Approximate values: calculated results with some random noise added.

In the approximate HSE06 description of P on Si's site in alpha-quartz SiO2 (P3221), the metastable trap depth E_c − E_t (0/−) is 2.23 eV.
Approximate HSE06 puts the metastable trap depth E_c − E_t (−/2−) for the H-Ge pair (H_i–Ge_Si) in β-trisilicon tetranitride at about 0.04 eV.
Using approximate HSE06, we find that the metastable trap depth E_c − E_t (3+/2+) for the Ti-C pair (TiIn–CO) in bixbyite indium sesquioxide (Ia-3) is 0.48 eV.
The approximate HSE06 result for the metastable trap depth E_c − E_t (3−/4−) of the Ti-P pair (TiHf–PSi) in hafnon (hafnium(IV) silicate) is about 0.0 eV.
Density functional theory with approximate HSE06 puts the metastable trap depth E_c − E_t (2+/+) for the H-vacancy pair (H_i–V_As) in B3 aluminium arsenide at 1.23 eV.
